Estimates for ideal, clean interfaces

formula & method & remark & work of separation [J/m²] \\
\hline
Ti$_{2}$O (10-10) on a W$_{2}$B (101) substrate & ML-estimated r2SCAN+rVV10 & - & 5.49 \\
NiSb (10-11) on a TiRu (100) substrate & ML-estimated r2SCAN+rVV10 & - & 4.05 \\
HfRu (111) on a ZrMo$_{2}$O$_{8}$ (20-1) substrate & ML-estimated r2SCAN+rVV10 & this method failed a lab check: work of separation & 2.67 \\
La$_{2}$BiO$_{2}$ (101) on a Re (10-11) substrate & ML-estimated r2SCAN+rVV10 & - & 2.22 \\